Surrogate-model predictions

Calculations on Nb3Au(110) [Pm-3n] grown on SiO2(10-10) [P3221] with ML-estimated r2SCAN+rVV10 (remark: this method failed a lab check: work of separation) yield a work of separation (WoS) of 3.45 J m-2.
Calculations on I-42d CuAlSe2(101) on R-3m SrCN2(11-20) with ML-estimated r2SCAN+rVV10 yield a work of separation (WoS) of 1.48 J m-2.